Machine-learning estimates, not calculations

{"compound": "Mg₂NF(101) (I4₁/amd) covered by TlInTe₂(110) (I4/mcm)", "method": "surrogate r²SCAN+rVV10", "ideal work of separation (W_sep) [J/m²]": 0.49}